Q: What does ML-r²SCAN give for MnCu₂Se₂ [No. 115]?
A: The formation energy is -0.41 eV/atom.

Task: estimate the ML-r²SCAN result for the (111) facet of lanthanum nickel carbide [No. 38].
Answer: adsorption energy of O by r2SCAN -2.10 eV

Q: What does ML-r2SCAN+rVV10 give for monolayer h-BN on TiTe2?
A: The unrelaxed work of separation is 0.25 J/m².

Q: What does ML-r2SCAN+rVV10 with HSE06 band edges give for a MgO(100) [Fm3̄m]/BPO₄(100) [I4̄] heterostructure?
A: The valence offset (film less substrate) is 5.36 eV.

Task: estimate the ML-r2SCAN+U and HSE06 result for BaMn₂(P₂O₇)₂ [No. 2].
Answer: static dielectric constant 7.6

Task: estimate the ML-r2SCAN+rVV10 result for single-layer phosphorene contacted by RhTe₂.
Answer: unrelaxed work of separation 0.34 J/m²

Task: estimate the ML-r²SCAN result for Al₈SiTe₈C [No. 186] (remark: without LO-TO splitting).
Answer: highest zone-center phonon frequency 650 cm-1

Task: estimate the ML-HSE06 + SOC result for CaGd₂S₂F₄ [No. 9].
Answer: mean electron effective mass 1.44 m_e

Task: estimate the ML-r2SCAN+rVV10 with HSE06 band edges result for Pt(111) on Li2O(111) (antifluorite structure).
Answer: electron barrier 5.45 eV

Q: What does ML-HSE06 give for BiHo(BO₃)₂ [No. 148] (remark: 4f levels left out)?
A: The predicted band gap is 5.19 eV.

Q: What does ML-r²SCAN give for Ce₂ThO₆ [No. 71]?
A: The mean electron effective mass is 8.6 m_e.

Task: estimate the ML-r2SCAN+rVV10 with HSE06 band edges result for Pt(111) deposited on Mg-terminated cubic perovskite-type KMgF₃(001).
Answer: electron barrier 5.72 eV

Q: What does ML-r²SCAN give for Ba₂Cu₂Se₃ [No. 12]?
A: The electronic permittivity by r2SCAN is 7.05.

Q: What does an ML model of a dielectric-dependent hybrid + SOC give for β-Al₀.₅In₀.₂₅Ga₁.₂₅O₃/β-Al₀.₇₅Ga₁.₂₅O₃, coherently strained to (2̄01)-oriented β-Al₁.₅In₀.₅O₃ (remark: this method failed a lab check)?
A: The hole barrier from the first layer into the second is 0.25 eV.

Q: What does ML-r2SCAN+U give for Sr₂MnO₃F [No. 8]?
A: The predicted band gap is 1.53 eV.

Task: estimate the ML-r2SCAN with HSE06 band edges result for ScH2 on InGaP2(001) (remark: this method failed a lab check).
Answer: electron barrier 0.59 eV